Estimated by a model fitted to DFT

1. 4H-SiC, Be replacing a Si atom next to a Zr_C substitution: ML-HSE06 (remark: shallow levels aren't counted) 0/-1 level relative to the VBM 1.83 eV